orthorhombic VRe9B28Mo3Ru8 in Fdd2 was studied in ML-r2SCAN meta-GGA, where its bulk modulus equals 333 GPa.
the SrHfxTi1−xO3 (x = 0.5)–LaxY1−xScO3 (x = 0.5) heterointerface, strained to Ba0.5Pb0.5TiO3 (001) was studied in an ML model of a dielectric-dependent hybrid + spin-orbit coupling (remark: this method failed a lab check), where its hole barrier from the first layer into the second equals -0.2 eV.
monoclinic Ga2SnI8 in C2/m was studied in ML-r2SCAN+rVV10, where its formation energy equals -0.5 eV per atom.
Within ML-r2SCAN with HSE06 band edges, Au3Cu on InGaAs2(001) (remark: this method failed a lab check) is found to have an electron barrier of 0.1 eV.
hexagonal Zr (10-10) grown on hexagonal Zn (0001) was studied in ML-r2SCAN+rVV10 (remark: this method failed a lab check), where its work of separation equals 3.0 J/m².
Within ML-r2SCAN with HSE06 band edges, a TiAl3 contact on AlN (10-10) (remark: this method failed a lab check) is found to have an electron barrier of 2.4 eV.
orthorhombic Ti3SiMg (100) in Cmcm was studied in ML-r2SCAN meta-GGA, where its work function equals 3.8 eV.
Within ML-r2SCAN meta-GGA, rhombohedral YZnAsO (10-14) in R-3m is found to have a surface energy of 0.6 J/m².
cubic TaAg3O4 in Im-3m was studied in ML-r2SCAN meta-GGA, where its shear modulus equals 23 GPa.
the AlAs1−xPx (x = 0.3125)–InxAl1−xP (x = 0.0625) heterointerface, strained to GaAs (001) was studied in ML-HSE06 + spin-orbit coupling (remark: this method failed a lab check), where its hole barrier from the first layer into the second equals 0.2 eV.
Within ML-r2SCAN meta-GGA, monoclinic CsSc(HPO4)2 in P2_1/c is found to have a hole mass of 10 m_e.
Within ML-r2SCAN meta-GGA, tetragonal Ca2Au12Ge7 (301) in I4/mmm is found to have a surface energy of 0.6 J/m².